According to ML-DFT (r2SCAN), orthorhombic TiNiPb (space group Pnma, no. 62) has a direction-averaged coefficient of linear thermal expansion (CLTE) at room temperature of 12.5 ×10⁻⁶ K⁻¹.

At the ML-r2SCAN+rVV10 level, amorphous N55Nb45 at 2.884 g/cm³ (remark: a learned potential made the glass) shows a ΔE<sub>f</sub> of -0.90 eV atom⁻¹.

At the ML model of the study of adsorption in HSE06+D4 (starting from r2SCAN's structures) level, tetragonal LaCu<sub>2</sub>Nb<sub>9</sub>(110) (space group I4<sub>1</sub>/amd, no. 141) shows a NH<sub>3</sub> adsorption energy (HSE06+D4) of -1.26 eV.

According to ML-r2SCAN+rVV10, the (001) surface of BeV2O4F4 (space group Cmcm) has an ionization energy of 9.12 eV.

At the ML-r2SCAN+rVV10 level, amorphous Nb61Si35Bi4 oxide (remark: a learned potential made the glass) shows an E of 59 GPa.

According to ML-r2SCAN+rVV10, Ca2EuP2 (space group P-3m1) has a B<sub>0</sub> of 43.6 GPa.

At the ML-r2SCAN+rVV10 level, Pnma Ca2Ge(100) on I4/mmm Mn2Au(001), fit 2 (remark: this method failed a lab check) shows an ideal work of separation of 1.92 J/m^2.

According to ML-DFT (r2SCAN), Ca3TmAl3O9 (space group Pnma) has an electron effective mass m* of 0.60 mₑ.

According to ML-r2SCAN+rVV10, NaPb4BiTe3 (space group P-3m1) has a formation energy from the elements of -0.44 eV atom⁻¹.

According to ML-r2SCAN+rVV10, orthorhombic NbSn<sub>2</sub>Bi(201) (space group Pbcm, no. 57) has a work function Φ of 4.26 eV.

According to ML-HSE06 with spin–orbit coupling, In<sub>0.1875</sub>Ga<sub>0.8125</sub>As<sub>0.25</sub>Sb<sub>0.75</sub>/Al<sub>0.875</sub>Ga<sub>0.125</sub>As<sub>0.4375</sub>Sb<sub>0.5625</sub>, pseudomorphic on In<sub>0.41</sub>Al<sub>0.59</sub>As(110) (remark: this method failed a lab check) has a ΔE<sub>c</sub> (Al<sub>0.875</sub>Ga<sub>0.125</sub>As<sub>0.4375</sub>Sb<sub>0.5625</sub> relative to In<sub>0.1875</sub>Ga<sub>0.8125</sub>As<sub>0.25</sub>Sb<sub>0.75</sub>) of 0.22 eV.

According to ML-DFT (r2SCAN), tetragonal Ir<sub>2</sub>NbPt (space group P4/mmm, no. 123) has an unscreened plasma frequency of 5.16 eV.